Output of a DFT surrogate for materials that may not exist

1. interface between CuAu (101) and NiSi (111): ML-r2SCAN+rVV10 (remark: this method failed a lab check) work of separation 2.65 J m⁻²
2. interface between CuAu (101) and TiSi-ended Ti5Si3 (0001): ML-r2SCAN+rVV10 (remark: this method failed a lab check) work of separation 2.92 J m⁻²
3. interface between Sn (100) and baddeleyite-type ZrO2 (001): ML-r2SCAN+rVV10 (remark: this method failed a lab check) work of separation 0.62 J m⁻²
4. interface between Ni (111) and Nb2C (01−11): ML-r2SCAN+rVV10 (remark: this method failed a lab check) work of separation 4.18 J m⁻²
5. interface between Ag (111) and LiCl (001): ML-r2SCAN+rVV10 (remark: this method failed a lab check) work of separation 0.36 J m⁻²
6. interface between Ir (111) and YF3 (001): ML-r2SCAN+rVV10 (remark: this method failed a lab check) work of separation 0.69 J m⁻²
7. Pd(001) on MgF2(100) (rutile structure): ML-r2SCAN+rVV10 (remark: this method failed a lab check) work of separation 0.43 J m⁻²
8. interface between Hf (0001) and LiF (110): ML-r2SCAN+rVV10 (remark: this method failed a lab check) work of separation 0.84 J m⁻²
9. interface between Mo (110) and MoSi2 (101): ML-r2SCAN+rVV10 (remark: this method failed a lab check) work of separation 4.60 J m⁻²
10. Ni(111) on WO2(100) (tugarinovite structure): ML-r2SCAN+rVV10 (remark: this method failed a lab check) work of separation 2.14 J m⁻²
11. interface between Cu3Au (111) and LiCl (110): ML-r2SCAN+rVV10 (remark: this method failed a lab check) work of separation 0.52 J m⁻²
12. interface between Ru (0001) and GaN (11−20): ML-r2SCAN+rVV10 (remark: this method failed a lab check) work of separation 2.46 J m⁻²
13. interface between La (111) and Ta-ended Ta2B (001): ML-r2SCAN+rVV10 (remark: this method failed a lab check) work of separation 2.83 J m⁻²
14. Pt3Sn(111) on Ta2O5(100) (B-type pentoxide structure): ML-r2SCAN+rVV10 (remark: this method failed a lab check) work of separation 0.83 J m⁻²
15. interface between RuAl (110) and NbB (010): ML-r2SCAN+rVV10 (remark: this method failed a lab check) work of separation 4.54 J m⁻²
16. Co(0001) on W2C(111) (ζ-Fe2N structure): ML-r2SCAN+rVV10 (remark: this method failed a lab check) work of separation 3.82 J m⁻²